Estimated by a model fitted to DFT

Crystal & Space group & System & Method & Result \\
\hline
zinc-blende GaSb & - & single N interstitial adjacent to Li on the Ga sublattice & surrogate HSE06 & binding energy (positive if they attract) (Li_Ga(-2) + N_i(+1) → Li_Ga–N_i(-1)) 0.92 eV \\
wurtzite GaN & - & nearest-neighbor pair of Y substituting for Ga and P substituting for N & estimated HSE06 & binding energy (positive if they attract) (P_N(+1) + Y_Ga(0) → P_N–Y_Ga(+1)) -0.18 eV \\
monoclinic ZrO2 & P21/c & Be_Zr substitution next to Nb replacing a Zr atom & estimated HSE06 & binding energy evaluated at mid-gap 0.65 eV \\
wurtzite AlN & - & N vacancy adjacent to the Co_i defect & ML-estimated HSE06 & binding energy for v_N(-1) + Co_i(-1) → v_N–Co_i(-2) 3.03 eV \\
2H-MoS2 & P63/mmc & Mg in place of one Mo atom paired with substitutional Sn on the Mo sublattice & ML-predicted HSE06 & binding energy of the 0 complex 0.63 eV \\
4H-SiC & - & nearest-neighbour pair of an extra Fe atom between lattice sites and H on the Si sublattice & ML-predicted HSE06 & binding energy for all-neutral constituents 5.09 eV \\
rutile SnO2 & - & As_Sn-Li_Sn pair & estimated HSE06 & binding energy (positive if they attract) (Fermi level at mid-gap) 1.4 eV \\
2H-WSe2 & P63/mmc & Cd on W's site next to P on Se's site & estimated HSE06 & complex binding energy, Cd_W(-2) + P_Se(-1) → Cd_W–P_Se(-3) -0.89 eV \\
diamond-cubic Ge & Fd-3m & Ga on Ge's site next to Zn on Ge's site & estimated HSE06 & binding energy (positive if they attract) (Ga_Ge(-1) + Zn_Ge(-2) → Ga_Ge–Zn_Ge(-3)) -0.88 eV \\
Cu2O & Pn-3m & complex of the Ga_Cu substitutional defect and S on the O sublattice at nearest-neighbour separation & surrogate HSE06 & pair binding energy at total charge +1 -0.04 eV \\
bixbyite In2O3 & Ia-3 & nearest-neighbour pair of a single Si atom replacing In and Ba substituting for In & ML-HSE06 & binding energy for Ba_In(+1) + Si_In(+1) → Ba_In–Si_In(+2) 0.92 eV \\
β-Si3N4 & P63/m & Fe_Si-C_i pair & ML-estimated HSE06 & binding energy when E_F lies at mid-gap 1.23 eV \\
zinc-blende GaAs & - & nearest-neighbor pair of a Na atom occupying a Ga site and In substituting for Ga & surrogate HSE06 & binding energy for all-neutral constituents 0.06 eV \\
sinoite (Si2N2O) & - & Ta on Si's site next to Ti on Si's site & estimated HSE06 & complex binding energy, Ta_Si(-1) + Ti_Si(-1) → Ta_Si–Ti_Si(-2) 0.11 eV \\
monoclinic HfO2 & - & nearest-neighbor pair of Si on the O site and an In_Hf substitution & ML-HSE06 & binding energy (positive if they attract) (In_Hf(-1) + Si_O(+6) → In_Hf–Si_O(+5)) 2 eV \\
cubic diamond (C) & - & P on C's site next to interstitial Li & ML-HSE06 & fixed-charge binding energy for P_C(+1) + Li_i(+1) → P_C–Li_i(+2) -1.1 eV \\